Estimated by a model fitted to DFT

[ML-HSE] zinc-blende InP (F-43m), Ga on P's site next to Sn on In's site (remark: shallow levels aren't counted): (2+/+) thermodynamic transition level above the valence band edge = 0.14 eV
[surrogate HSE] 4H-SiC, Se–Au defect pair (Se_C–Au_C) (remark: shallow levels aren't counted): (3+/2+) thermodynamic transition level above the valence band edge = 0.19 eV
[ML-predicted HSE] β-Ga2O3 (C2/m), Zn–Te defect pair (Zn_Ga–Te_O) (remark: shallow levels aren't counted): (3+/+) thermodynamic transition level above the valence band edge = 1.36 eV
[surrogate HSE] monoclinic HfO2, Ni–Ba defect pair (Ni_Hf–Ba_Hf) (remark: shallow levels aren't counted): (4-/5-) thermodynamic transition level above the valence band edge = 5.65 eV
[estimated HSE] C (Fd-3m), Na–O defect pair (Na_i–O_C) (remark: shallow levels aren't counted): (0/-) thermodynamic transition level above the valence band edge = 3.38 eV
[estimated HSE] α-quartz SiO2 (P3221), Zr–Te defect pair (Zr_Si–Te_O) (remark: shallow levels aren't counted): (+/0) thermodynamic transition level above the valence band edge = 2.53 eV
[ML-predicted HSE] hafnon (HfSiO4), Ta–Ga defect pair (Ta_Hf–Ga_O) (remark: shallow levels aren't counted): (6+/4+) thermodynamic transition level above the valence band edge = 1.37 eV
[surrogate HSE] wurtzite GaN (P63mc), As on N's site next to Nb on Ga's site (remark: shallow levels aren't counted): (2+/+) thermodynamic transition level above the valence band edge = 2 eV
[surrogate HSE] c-BN, defect pair of a vanadium interstitial and O substituting for N (remark: shallow levels aren't counted): (2+/+) thermodynamic transition level above the valence band edge = 3.04 eV
[surrogate HSE] diamond cubic Si (Fd-3m), Co–Sb defect pair (Co_i–Sb_Si) (remark: shallow levels aren't counted): (2+/+) thermodynamic transition level above the valence band edge = 0.74 eV
[surrogate HSE] monoclinic ZrO2 (P21/c), Mn–Cd defect pair (Mn_i–Cd_Zr) (remark: shallow levels aren't counted): (4+/3+) thermodynamic transition level above the valence band edge = 0.19 eV